A fitted model's guesses

ML-r2SCAN predicts that LaY3V4O16 (C222) has an electron Fröhlich coupling constant of 2.83.
ML-r2SCAN predicts that La8NiIn3 (P6_3mc, no. 186) has an ε2^inter(1 eV) of 43.1.
ML-r2SCAN gives Co3Ga2Sn6I14Br2F8 (P-1, no. 2) a tensile modulus of 15.4 GPa.
ML-r2SCAN+U+rVV10 shifted to the HSE06 gap predicts that (NH4)2Cr(SO4)F3 (P2_1/c, no. 14) has a predicted onset–gap separation (E_onset − E_gap) of 0.262 eV.